A fitted model's guesses for materials that may not exist (not calculations).

We ran ML-r²SCAN on BaSr₂Ag₂Sn₂ in R3̄m and found that its plasma frequency is 1.1 eV.
When amorphous W₁₄Si₂₄Se₆₂ (at.%) is calculated with ML-r2SCAN+rVV10 (remark: a learned potential made the glass), the volumetric mass density is 4.4 g/cm³.
We ran ML-r²SCAN on LuYb₂O₄Br in P4/mmm (T/K = 300) and found that its κ_lat without phonon-isotope scattering is 8 W/m-K.
We ran ML-r²SCAN on N in Cu at 400 K and found that its ΔG_seg (bulk → GB) is -0.7 eV.
We ran ML-r²SCAN on the (110) surface of ScAl3O6 in C2/c and found that its IP is 7.3 eV.
We ran ML-r2SCAN+U+rVV10 on the (231) face of MnV(PO₄)₂ in P1 and found that its IP is 6.7 eV.
When Sr at the K position (SrK) in K₂AuP in Cmcm (at the defect's most favorable μ limit) is calculated with ML-r2SCAN+rVV10 with HSE06 band edges (remark: further charges may be stable), the formation energy ΔEf with the Fermi level at the center of the bandgap is 0.2 eV.
When V12Sn3Bi in Pmmm is calculated with ML-r²SCAN, the plasma frequency is 1.5 eV.
We ran ML-r2SCAN+rVV10 with HSE06 band edges on TiN(001) on an AlF₃(101̄0) (rhombohedral trifluoride structure) substrate and found that its Schottky barrier to the conduction band is 1.8 eV.
We ran ML-r2SCAN+rVV10 on LaSb₃Te₆ in Cm (remark: without LO-TO splitting) and found that its ω_max(Γ) is 170 cm-1.
We ran ML-r²SCAN on Ta2NiPt3 in Pmm2 and found that its bulk modulus is 265 GPa.
We ran ML-r²SCAN on Mn₇Nb₉ in I4/mmm and found that its average linear thermal expansion coefficient at 300 K is 9 ppm/K.
When the Si(100)/V₂B₃ interface, with Se segregation is calculated with ML-r²SCAN, the interfacial energy is 1.7 J/m^2.
We ran ML-r2SCAN+rVV10 on a film of InGaN₂(110) [wurtzite (10-10)] on MgSiAs₂(100), fit 2 (remark: this method failed a lab check) and found that its W_sep is 1.8 J/m^2.
We ran ML-HSE06 with spin–orbit coupling on the Cd₀.₆₂₅Zn₀.₃₇₅Se/GaP₀.₀₆₂₅As₀.₉₃₇₅ heterojunction, (001) orientation, at the in-plane lattice constant of GaAs (remark: this method failed a lab check) and found that its valence-band offset (Zn₀.₃₇₅Cd₀.₆₂₅Se minus GaAs₀.₉₃₇₅P₀.₀₆₂₅) is -0.7 eV.
When Al0.9375Ga0.0625P/In0.5625Al0.4375As0.4375P0.5625 on GaP(001) is calculated with ML-HSE06 with spin–orbit coupling (remark: this method failed a lab check), the valence-band offset (Al₀.₉₃₇₅Ga₀.₀₆₂₅P minus In₀.₅₆₂₅Al₀.₄₃₇₅As₀.₄₃₇₅P₀.₅₆₂₅) is -0.9 eV.